Ta(110) on CrB-structured TaB(111) / ML-r2SCAN+rVV10 (remark: this method failed a lab check) / interfacial work of separation: 5.16 J/m2
Ta(110) on Sr-terminated cubic perovskite-structured SrMoO₃(001) / ML-r2SCAN+rVV10 (remark: this method failed a lab check) / interfacial work of separation: 1.64 J/m2
Nb(110) on Mo-terminated CuAl2-structured Mo₂B(001) / ML-r2SCAN+rVV10 (remark: this method failed a lab check) / interfacial work of separation: 5.06 J/m2
Al(111) on LaScO3(100) (orthorhombic perovskite structure) / ML-r2SCAN+rVV10 (remark: this method failed a lab check) / interfacial work of separation: 1.28 J/m2